Formula	Symmetry	Functional	Result
tetragonal Bi₂Be₂ScSb₄S₂	I4/mmm	ML-r2SCAN+rVV10	Poisson ratio 0.278
rhombohedral SrBi₂PdO₆	R3	ML-r²SCAN	size of hydrostatic d 19.22 pC/N
Si8H14N4Te	P-1	ML-r2SCAN with spin–orbit coupling	valence spin splitting 0.00 meV
tetragonal BaYRu₄P₄	P4/mmm	ML-r²SCAN	interband ε2 (1.25 eV) 15.6
cubic Ge₅O₆	F4̄3m	ML-r²SCAN	zero point energy 62.1 meV/atom
LaFe2Si2	I4mm	ML-r²SCAN	resistivity times mean free path 22.2 ×10⁻¹⁶ Ω m²
monoclinic Ba₃SiN₃H	C2/c	ML-r2SCAN shifted to the HSE06 gap	birefringence at 589 nm 0.132
Mg2NbLuO6	Pnma	ML-r²SCAN	hole mass (along c) 4.8 m_e
tetragonal Sr₃FeO₄F	I4/mcm	ML-r2SCAN+U	elastic constant (C12) 57 GPa
cubic CoNi₆Zn	Fm3̄m	ML-r²SCAN	permittivity at 633 nm (ε1) -14.4
orthorhombic NaLiPbBr₄	Imma	ML-r2SCAN+rVV10 shifted to the HSE06 gap	birefringence at 589 nm 0.039
cubic KSeF₆	P2₁3	ML-r²SCAN	total infrared intensity 1778 km/mol
cubic NaCs₂Sb	Fm3̄m	ML-r²SCAN	vibrational free energy (200 K) -39.8 meV/atom
tetragonal CaMgPt	P4/nmm	ML-r²SCAN	interband ε2 (0.75 eV) 31.6
monoclinic ScGeF₇	P2₁	ML-r2SCAN shifted to the HSE06 gap	efficiency of an ideal solar cell 0.5 μm thick by direct absorption 0.0 %
tetragonal Sr₂Ac₂Si₃NiPd₂	P4̄2m	ML-r²SCAN	permittivity at 633 nm (ε1) -0.1